{"formula": "Ba3Ca3Sc2C6O21", "sg": "P-1, #2", "xc": "ML-DFT (r2SCAN)", "remark": "without LO-TO splitting", "highest phonon wavenumber at q = 0 (without LO–TO splitting) [cm⁻¹]": 1490}
{"formula": "trigonal La2O2Se (0001)/rhombohedral RbNdS2 (0001) heterostructure, fit 2", "xc": "ML-r2SCAN+rVV10 with HSE06 band edges", "remark": "4f levels left out", "valence-band offset (film minus the substrate) [eV]": -1.81}